Task: estimate the ML-DFT-HSE06 result for As_In in Na₉In₂Sb₄As (P2₁, #4) (remark: further charges may be stable).
Answer: transition level above valence band (+1/0) 0.40 eV

Task: estimate the ML-DD-RSH-CAM result for Mg_Sc in CaSc₂S₄ (Pnma, #62) (remark: further charges may be stable).
Answer: transition level above valence band (+1/0) 0.13 eV

Q: What does ML-DFT-HSE06 give for V_P in ordered Mg₀.₅Cd₀.₅SiP₂ (I-4, #82) (remark: further charges may be stable)?
A: The transition level above valence band (+1/0) is 1.04 eV.

Task: estimate the ML-DFT-HSE06 result for W_Nb in Cu₃NbSe₂S₂ (Cmm2, #35) (remark: further charges may be stable).
Answer: transition level above valence band (+1/0) 1.50 eV

Q: What does ML-DD-RSH-CAM give for Ru on Fe's site in Fe4RuO8 (C2/m) (remark: further charges may be stable)?
A: The transition level above valence band (+1/0) is 1.47 eV.

Task: estimate the ML-r2SCAN with HSE06 band edges result for V_Tl in Cs₂TlInAs₂ (Ibam, #72) (remark: further charges may be stable).
Answer: transition level above valence band (+1/0) 0.17 eV

Task: estimate the ML-DD-RSH-CAM result for interstitial As in ScAsO4 (P3121) (remark: further charges may be stable).
Answer: transition level above valence band (+1/0) 6.99 eV

Task: estimate the ML-r2SCAN+rVV10 with HSE06 band edges result for Zrᵢ in Zr₃Sn₂Te₈ (C2/m, #12) (remark: further charges may be stable).
Answer: transition level above valence band (+1/0) 0.47 eV

Task: estimate the ML-DFT-HSE06 result for O vacancy in EuMg2Ta7CdO22 (P2/m) (remark: further charges may be stable).
Answer: transition level above valence band (+1/0) 3.02 eV

Q: What does ML-r2SCAN with HSE06 band edges give for Cl_O in SrMg₂O₃ (Immm, #71) (remark: further charges may be stable)?
A: The transition level above valence band (+1/0) is 4.96 eV.

Task: estimate the ML-DFT-HSE06 result for Al_Si in ordered TiPtSn₀.₅Si₀.₅ (Pm, #6) (remark: further charges may be stable).
Answer: transition level above valence band (+1/0) 0.02 eV

Task: estimate the ML-DFT-HSE06 result for F_O in PtIn₆Ge₂O₉ (Fm-3m, #225) (remark: further charges may be stable).
Answer: transition level above valence band (+1/0) 2.58 eV

Task: estimate the ML-DFT-HSE06 result for P vacancy in CaBeSn2P4 (I-4) (remark: further charges may be stable).
Answer: transition level above valence band (+1/0) 0.64 eV

Q: What does ML-r2SCAN with HSE06 band edges give for S_C in silicon carbide (F-43m, #216) (remark: further charges may be stable)?
A: The transition level above valence band (+1/0) is 2.19 eV.

Q: What does ML-r2SCAN with HSE06 band edges give for Cl_Se in Na₄Li₂YUSe₈ (P-1, #2) (remark: further charges may be stable)?
A: The transition level above valence band (+1/0) is 1.02 eV.

Task: estimate the ML-DD-RSH-CAM result for Li_Mg in ordered Mg₀.₅Zn₀.₅Se₀.₅S₀.₅ (R3m, #160) (remark: further charges may be stable).
Answer: transition level above valence band (+1/0) 0.27 eV